Surrogate-model predictions

crystal; method; remark; separation work [J m-2]
film of CrB-type NiB (010) on rhombohedral Ti2O3 (11-20); ML-estimated r²SCAN+rVV10; -; 1.88
film of tetragonal CoSn2 (100) on orthorhombic BaCu2Se2 (100); ML-estimated r²SCAN+rVV10; this method failed a lab check: work of separation; 1.36
film of tetragonal HfO2 (001) on monoclinic Sb2AsS2 (20-1); ML-estimated r²SCAN+rVV10; -; 0.43
film of rhombohedral RbTmO2 (10-14) on tetragonal CuGaS2 (110); ML-estimated r²SCAN+rVV10; -; 0.76